Estimates for ideal, clean interfaces

MgMoN2(0001) covered by YMg(100) / ML-estimated r2SCAN+rVV10 (remark: this method failed a lab check: work of separation) / work of separation per unit area 2.44 J/m^2